{"formula": "C18H17S3", "sg": "Cm", "xc": "ML-r²SCAN+rVV10", "cohesive energy of the solid [eV/atom]": 4.93}
{"formula": "Be1 F6 Rh1", "sg": "C2/m, #12", "xc": "ML-r²SCAN+rVV10", "cohesive energy of the solid [eV/atom]": 4.18}
{"formula": "bismuth chromite", "sg": "I-42m, #121", "xc": "ML-r2SCAN", "cohesive energy of the solid [eV/atom]": 4.75}
{"formula": "Ca1 K1 O6 Sb1 Si1", "sg": "P4_2/n, #86", "xc": "ML-r2SCAN", "cohesive energy of the solid [eV/atom]": 5.15}
{"formula": "C2H10MgN8O4", "sg": "P-1, #2", "xc": "ML-r²SCAN+rVV10", "cohesive energy of the solid [eV/atom]": 4.19}
{"formula": "BeHgSe2S3", "sg": "I-42d", "xc": "ML-r2SCAN", "cohesive energy of the solid [eV/atom]": 2.86}
{"formula": "NiGa9Ir2 intermetallic", "sg": "P4/mmm, #123", "xc": "ML-r2SCAN", "cohesive energy of the solid [eV/atom]": 3.98}
{"formula": "calcium gold yttrium oxide (CaAuYO4)", "sg": "P2_1/c, #14", "xc": "ML-r2SCAN", "cohesive energy of the solid [eV/atom]": 5.43}
{"formula": "Co5 Mg1 Pd2 Si2 Ti1 Zr1", "sg": "P4/nmm, #129", "xc": "ML-r2SCAN", "cohesive energy of the solid [eV/atom]": 4.95}
{"formula": "Co1 Ga18 La8 Ni9 Zn3", "sg": "P-3m1, #164", "xc": "ML-r2SCAN", "cohesive energy of the solid [eV/atom]": 3.98}
{"formula": "cesium rubidium strontium arsenide (Cs2Rb4SrAs6)", "sg": "P1, #1", "xc": "ML-r2SCAN", "cohesive energy of the solid [eV/atom]": 2.45}
{"formula": "RbKAg2 intermetallic", "sg": "Cmcm, #63", "xc": "ML-r²SCAN+rVV10", "cohesive energy of the solid [eV/atom]": 1.99}
{"formula": "Ho5Ni17Sb10", "sg": "Cmmm", "xc": "ML-r2SCAN", "cohesive energy of the solid [eV/atom]": 4.43}
{"formula": "tantalum lead selenide (TaPbSe5)", "sg": "Cmce, #64", "xc": "ML-r²SCAN+rVV10", "cohesive energy of the solid [eV/atom]": 4.10}
{"formula": "Sn8Te3PSeS3", "sg": "P1", "xc": "ML-r²SCAN+rVV10", "cohesive energy of the solid [eV/atom]": 3.46}
{"formula": "Cs3RbCu3SrBr6Cl6", "sg": "R-3m", "xc": "ML-r²SCAN+rVV10", "cohesive energy of the solid [eV/atom]": 3.28}
{"formula": "rubidium lanthanum uranium selenide (Rb2LaUSe4)", "sg": "P2/m, #10", "xc": "ML-r²SCAN+rVV10", "cohesive energy of the solid [eV/atom]": 4.70}
{"formula": "cesium tin phosphide (Cs2SnP2)", "sg": "Ibam, #72", "xc": "ML-r2SCAN", "cohesive energy of the solid [eV/atom]": 2.76}
{"formula": "Cl3 Ga1 P7 Sr2", "sg": "C2/c, #15", "xc": "ML-r²SCAN+rVV10", "cohesive energy of the solid [eV/atom]": 3.97}
{"formula": "TaNbIr5 intermetallic", "sg": "Pmc2_1, #26", "xc": "ML-r2SCAN", "cohesive energy of the solid [eV/atom]": 7.79}
{"formula": "LiCeSn2 intermetallic", "sg": "Cmcm, #63", "xc": "ML-r2SCAN", "cohesive energy of the solid [eV/atom]": 3.63}
{"formula": "Se4 Te1 Zn5", "sg": "I-4, #82", "xc": "ML-r²SCAN+rVV10", "cohesive energy of the solid [eV/atom]": 2.91}
{"formula": "Zr2SiCu3Ge4", "sg": "P-4m2", "xc": "ML-r2SCAN", "cohesive energy of the solid [eV/atom]": 4.57}
{"formula": "ReV2Mo intermetallic", "sg": "Immm, #71", "xc": "ML-r2SCAN", "cohesive energy of the solid [eV/atom]": 5.95}